Estimates, from a fitted model

For each compound: ML-estimated bulk modulus K [GPa]; ML-estimated volume per atom [Å³/atom]; ML-estimated thermal conductivity κ [W/(m K)]; ML-estimated shear modulus [GPa]
KAuSe2O8: 27 15.01 2.31 15.6
Na0.5Rb0.5: 3.7 64.0 40.9 1.29
Al4Se5: 34 24.4 2.63 19.3
CaMnSi3: 90 16.85 6.3 62
InS0.95Ga0.05: 36 24.0 2.17 19.8
Al(NiB)2: 190 9.28 33.5 98
Ni3Ag: 150 12.39 84 56
Mn6AlSiC4: 170 10.22 7.0 103
Ta0.47W0.53B: 340 10.59 44.2 225
Hf2NO: 240 11.74 22.7 127
NaCdF3: 57 13.73 2.27 22.9
HfPdP: 170 15.49 7.7 69
Ni8Pd5 (I-43m, #217): 180 12.53 102 65
ZrBr4: 11 33.3 0.93 6.2
NaErPAuO6: 77 13.13 2.29 37.8
IrN2: 350 9.09 104 217
Bi4CoNi2O9: 74 13.87 1.59 36.2
Sr2Mo3O8: 130 13.21 5.0 62
P6222 NbP0.4Si1.6: 190 14.90 20.0 132
Na5Y3Si6WO22: 79 13.09 2.13 39.5
GaH2O5V: 68 10.18 2.98 40.5
Li(FeSb3)4: 90 21.8 1.74 51
Sr2ScH7: 45 11.96 4.03 36.4
Cd2AgBi5Te10: 39 32.2 0.76 17.1